Formula, Symmetry, Functional, Optical absorption edge at 1 μm⁻¹ (direct transitions only) [eV]
EuCeBaBr₈, P2/m, ML-r²SCAN shifted to the HSE06 gap+SOC, 2.85
AcGaF6, R-3m, ML-r²SCAN shifted to the HSE06 gap, 9.03
Eu₂I₃Cl, P3m1, ML-r²SCAN+rVV10 shifted to the HSE06 gap, 3.17
C₁₃H₆F₅Y, P1̄, ML-r²SCAN+rVV10 shifted to the HSE06 gap, 3.68
SbClO₂F₆, P2/c, ML-r²SCAN+rVV10 shifted to the HSE06 gap, 4.13
LiBiCs₂Cl₆, Fm3̄m, ML-r²SCAN+rVV10 shifted to the HSE06 gap, 4.82
SrRbP₃O₉, P6̄c2, ML-r²SCAN shifted to the HSE06 gap, 8.13
SnLi₂GeS₄, Cm, ML-r²SCAN shifted to the HSE06 gap, 2.87
CoLi₄F₇, P1̄, ML-r²SCAN+U shifted to the HSE06 gap, 4.18
NiCuRb₂F₆, Fm3̄m, ML-r²SCAN shifted to the HSE06 gap, 4.03
NaSe₂F₉, P1̄, ML-r²SCAN shifted to the HSE06 gap, 6.48
GaLa₂CuSe₄, I4̄2m, ML-r²SCAN shifted to the HSE06 gap, 1.86